Importantly, the ML-estimated band gap of Cs$_3$Sb$_{1.63}$Bi$_{0.37}$Cl$_9$ is 2.9 eV.
The ML-estimated band gap E_g of Ga0.9Sb0.8Te0.1Cd0.2 is usually quoted as 0.53 eV.
If I recall correctly, Nd2S7Sn2 has an ML-estimated highest phonon frequency of 329 cm^-1.
# room-temperature ML-estimated hardness for Fe$_{0.97}$Sb$_{1.89}$Bi$_{0.1}$Ti$_{0.02}$O$_4$
value = '2.5 GPa'